Rough figures, taken from calculations and perturbed at random.

Estimated work of separation without relaxation for monolayer GeS on W(100) (remark: the sheet didn't stay whole) (approximate r2SCAN+rVV10): about 5.46 J/m^2.
The approximate r²SCAN prediction for the ideal work of separation with unrelaxed surfaces of largely disordered Be3Pd on amorphous HfO2 with 7 O/nm² between them (remark: a learned potential made the glass) is 4.2 J/m^2.
The approximate r²SCAN ideal work of separation with unrelaxed surfaces for SnTi on a-Al₂O₃ (remark: a learned potential made the glass) is about 1.02 J/m^2.
Question: For Ni3Re on amorphous SiO2 (remark: a learned potential made the glass), what is the ideal work of separation with unrelaxed surfaces in approximate r²SCAN? Answer: about 0.7 J/m^2.
For monolayer WSe2 on TaS2, the work of separation without relaxation at the approximate r2SCAN+rVV10 level of theory is about 0.7 J/m^2.
In the approximate r2SCAN+rVV10 description of monolayer molybdenum diselenide contacted by zirconium(101̄0) (remark: the sheet didn't stay whole), the work of separation without relaxation is 2.6 J/m^2.
